Rough figures, taken from calculations and perturbed at random.

Within approximate r2SCAN, the unrelaxed work of separation for a largely disordered TlV electrode on amorphous Al<sub>2</sub>O<sub>3</sub>, with 2 O/nm² at the interface (remark: a learned potential made the glass) comes to 2.32 J/m².
Approximate r²SCAN+rVV10 unrelaxed work of separation for ZrTe<sub>2</sub>/1L-ZrSe<sub>2</sub>: about 0.08 J/m².
What does approximate r²SCAN+rVV10 give for the unrelaxed work of separation of Au(111)/1L-PtTe<sub>2</sub>? 0.82 J/m².
For a crystalline Zr<sub>3</sub>NbN<sub>4</sub> electrode on amorphous HfO<sub>2</sub>, with 7 O/nm² at the interface (remark: a learned potential made the glass), we find the approximate r2SCAN unrelaxed work of separation to be 4.7 J/m².
When a crystalline Ta<sub>3</sub>Zr electrode on amorphous ZrO<sub>2</sub>, with 4.5 O/nm² at the interface (remark: a learned potential made the glass) is treated with approximate r2SCAN, the unrelaxed work of separation is about 2.87 J/m².
In approximate r2SCAN, the unrelaxed work of separation associated with a CdV electrode on amorphous Al<sub>2</sub>O<sub>3</sub> (remark: a learned potential made the glass) is 0.43 J/m².
For a crystalline Pb electrode on amorphous HfO<sub>2</sub> (remark: a learned potential made the glass), the unrelaxed work of separation expected from approximate r2SCAN is 0.19 J/m².
The approximate r2SCAN prediction for the unrelaxed work of separation of a crystalline Y electrode on amorphous HfO<sub>2</sub>, with 4.5 O/nm² at the interface (remark: a learned potential made the glass) is about 3.99 J/m².
When monolayer phosphorene on In(001) is treated with approximate r²SCAN+rVV10, the unrelaxed work of separation is about 0.3 J/m².
This section concerns a Co<sub>3</sub>Ba electrode on amorphous ZrO<sub>2</sub> (remark: a learned potential made the glass), whose unrelaxed work of separation in approximate r2SCAN is about 2.05 J/m².
In the case of a crystalline AlMo electrode on amorphous ZrO<sub>2</sub> (remark: a learned potential made the glass), the unrelaxed work of separation from approximate r2SCAN is about 2.96 J/m².
Using approximate r2SCAN, we find that the unrelaxed work of separation for NiZr on amorphous SiO2 (remark: a learned potential made the glass) is about 2.18 J/m².
Density functional theory with approximate r2SCAN puts the unrelaxed work of separation for a crystalline Mo<sub>3</sub>ZrC<sub>4</sub> electrode on amorphous ZrO<sub>2</sub> (remark: a learned potential made the glass) at 1.0 J/m².
[approximate r2SCAN] The unrelaxed work of separation for Ni3W on amorphous SiO2 (remark: a learned potential made the glass) is 0.39 J/m².
Approximate r2SCAN unrelaxed work of separation for a CrSi<sub>3</sub> electrode on amorphous ZrO<sub>2</sub> (remark: a learned potential made the glass): about 2.1 J/m².
